Estimates from a network trained on simulations for materials that may not exist.

With ML-DFT (r2SCAN), we obtain for rhombohedral CoIrSnSr in R3m, #160 a B of 65 GPa.
Calculations on rhombohedral FeGa<sub>12</sub>Mg<sub>4</sub>Ru in R-3, #148 with ML-DFT (r2SCAN) yield a C<sub>33</sub> of 119 GPa.
With ML-r²SCAN+rVV10, we obtain for orthorhombic Be<sub>4</sub>Cu<sub>3</sub>Ga<sub>4</sub>Se<sub>12</sub>V in Pbcn, #60 an electron density-of-states effective mass of 1.9 m_e.
With ML-DFT (r2SCAN), we obtain for Nb10Cr5Co2Re3 in P-4m2 a worst-axis resistivity scaling figure of merit ρ<sub>0</sub> × λ of 21 ×10⁻¹⁶ Ω m².
With ML-DFT (r2SCAN), we obtain for TiGa2Cu2Pd4 in C2/m an interband ε<sub>2</sub> at 1.25 eV of 33.
Calculations on BaBi2O4 in R-3m with ML-r²SCAN+rVV10 yield an estimated change in band gap per unit volumetric strain of 2.5 eV.
With ML-DFT (r2SCAN), we obtain for Cs2TiF6 in R-3 a vibrational Helmholtz energy A<sub>vib</sub> at 600 K of -144 meV/atom.
Calculations on trigonal AlS<sub>10</sub>SnTa<sub>4</sub> in P-3m1, #164 with ML-DFT (r2SCAN) yield a worst-axis resistivity scaling figure of merit ρ<sub>0</sub> × λ of 328 ×10⁻¹⁶ Ω m².